# ML estimates for known or invented materials (not first-principles results)

K2BaS12O12 in P2/c
functional: ML-r2SCAN meta-GGA
second-order elastic constant C11: 24 GPa

Mg4PtI4 in C2/m
functional: ML-r²SCAN+rVV10
predicted band gap including spin-orbit coupling: 0.58 eV

cubic InSb(110) grown on SnSe(100) [Pnma]
functional: ML-r²SCAN+rVV10
d_min (film–substrate): 3.17 Å

CaYPSe4 in P2/m
functional: ML-r²SCAN+rVV10 and r²SCAN
polaron-renormalized electron effective mass: 0.50 m_e